Machine-learning estimates for real and hypothetical materials (not first-principles results)

Q: What does ML-DFT (r2SCAN) give for the yttrium silicide YSi5 (P-4m2, no. 115)?
A: The E_form is -0.15 eV atom⁻¹.

Q: What does ML-r2SCAN+rVV10 give for YCl3 (yttrium chloride) (R-3, no. 148)?
A: The E_form is -2.65 eV atom⁻¹.

Task: estimate the ML-DFT (r2SCAN) result for Mn2Al4Cu2Ir2Au3 (P6/mmm).
Answer: E_form -0.46 eV atom⁻¹

Q: What does ML-r2SCAN+U give for the strontium cobalt tantalum oxide SrCoTaO5 (C2/c, no. 15)?
A: The E_form is -2.68 eV atom⁻¹.